Formula; Functional; Remark; Conduction band offset ΔE_c (positive if lower in MoTe2) [eV]
amorphous Ca0.6La0.4O1.2 on monolayer MoTe2; ML-r2SCAN with hybrid band edges; "a learned potential made the glass; this method failed a lab check"; 2.93